# ML estimates for real and hypothetical materials (not first-principles results)

With an ML model of the study of adsorption in HSE06 (starting from r²SCAN's structures), we obtain for the (010) surface of LuWO4 (C2/c) an E_ads of OH (HSE06) of -0.57 eV. Calculations on the (210) face of monoclinic AgPd3Ho4As4 (Pm, No. 6) with ML-DFT-r2SCAN yield an E_ad of C using r²SCAN of 3.32 eV. With ML-RPBE, we obtain for the (001) face of monoclinic Ni3BaSb2 (C2/m, No. 12) a RPBE E_ad(OH) of -1.18 eV. Calculations on the (321) surface of Nb3Pb (Pm-3n) with an ML model of the study of adsorption in HSE06 (starting from r²SCAN's structures) yield an adsorption energy E_ads of H at the HSE06 level of -1.19 eV. Calculations on the (111) surface of KBC4O8 (Cmcm) with an ML model of the study of adsorption in HSE06+D4 (starting from r²SCAN's structures) yield an energy of adsorption of OH from the D4-corrected HSE06 hybrid functional of 1.89 eV. With ML-RPBE, we obtain for the (201) face of tetragonal AuRh4In3Mg4 (P4/mbm, No. 127) an E_ad of H using RPBE of -0.51 eV. Calculations on the (100) face of orthorhombic Rh5CoNb2 (Amm2, No. 38) with ML-RPBE yield an E_ad of H using RPBE of -0.62 eV. With ML-RPBE, we obtain for the (112) face of tetragonal Zn4Be4TiZrN8 (P4/nbm, No. 125) a RPBE E_ad(HCOO) of -1.65 eV. Calculations on the (100) surface of SrTi3Cu7P2 (P21/m) with an ML model of the study of adsorption in HSE06 (starting from r²SCAN's structures) yield an adsorption energy E_ads of O at the HSE06 level of -1.96 eV. With an ML model of the study of adsorption in HSE06 (starting from r²SCAN+rVV10's structures), we obtain for the (100) face of monoclinic CuSbTe (C2/m, No. 12) an adsorption energy E_ads of Cl at the HSE06 level of 0.00 eV. Calculations on the (01-12) face of rhombohedral Sc2AgTe3 (R-3c, No. 167) with an ML model of the study of adsorption in HSE06 (starting from r²SCAN+rVV10's structures) yield an E_ads of CO (HSE06) of -0.69 eV. With ML-DFT-r2SCAN, we obtain for the (101) face of tetragonal TcTi3O (P4/mmm, No. 123) a H2O adsorption energy (r2SCAN) of -1.04 eV. Calculations on the (101) surface of Lu4B8Ir17Pt (P4/nmm) with ML-RPBE yield a RPBE E_ad(CO) of -2.05 eV. With an ML model of the study of adsorption in HSE06 (starting from r²SCAN's structures), we obtain for the (001) surface of RbPtAg (Aem2) an adsorption energy E_ads of O at the HSE06 level of 1.26 eV. With ML-RPBE, we obtain for the (001) surface of AlCu6Ni5Ge4 (P4/mmm) an E_ad of C using RPBE of 3.37 eV. With ML-RPBE, we obtain for the (010) face of orthorhombic BeCaB2 (Pnma, No. 62) an E_ad of H using RPBE of -0.84 eV. Calculations on the (102) face of tetragonal PdLaAsO (P4/nmm, No. 129) with ML-RPBE yield a RPBE E_ad(CO) of -0.32 eV. With an ML model of the study of adsorption in HSE06+D4 (starting from r²SCAN's structures), we obtain for the (001) face of monoclinic BiTi2 (C2/m, No. 12) a HSE06+D4 adsorption energy of sulfur of -2.98 eV. Calculations on the (10-14) surface of ScHfP2 (R-3m) with an ML model of the study of adsorption in HSE06 (starting from r²SCAN's structures) yield an adsorption energy E_ads of H at the HSE06 level of 0.38 eV. Calculations on the (11-20) face of rhombohedral AgCo4Ti3 (R-3m, No. 166) with an ML model of the study of adsorption in HSE06+D4 (starting from r²SCAN's structures) yield a HSE06+D4 adsorption energy of chlorine of -2.53 eV. Calculations on the (021) face of monoclinic Fe3GaAs4 (C2, No. 5) with an ML model of the study of adsorption in HSE06+D4 (starting from r²SCAN's structures) yield a HSE06+D4 adsorption energy of hydrogen of -0.24 eV. Calculations on the (210) face of orthorhombic NiCrP (Pnma, No. 62) with an ML model of the study of adsorption in HSE06+D4 (starting from r²SCAN's structures) yield a HSE06+D4 adsorption energy of hydrogen of -0.73 eV. Calculations on the (001) face of monoclinic Mg3O2F2 (P2_1/c, No. 14) with an ML model of the study of adsorption in HSE06+D4 (starting from r²SCAN's structures) yield a HSE06+D4 adsorption energy of hydrogen of 1.40 eV. With an ML model of the study of adsorption in HSE06+D4 (starting from r²SCAN's structures), we obtain for the (201) surface of GeTi7O16 (P2/m) an energy of adsorption of NH3 from the D4-corrected HSE06 hybrid functional of -1.41 eV.